crystal & functional & unrelaxed work of adhesion [J m⁻²] \\
\hline
1L PbI2 supported on CoSi2 (110) & ML-r²SCAN+rVV10 & 0.2 \\